Machine-learning estimates, not calculations

formula; method; remark; ideal work of separation [J m⁻²]
B2 TiRe(110)/tetragonal BaMoO4(112); ML-predicted r2SCAN+rVV10; this method failed a lab check: work of separation; 2.1
P63/mmc PdTe(10-10) on R-3c IrF3(10-14); ML-predicted r2SCAN+rVV10; this method failed a lab check: work of separation; 1.8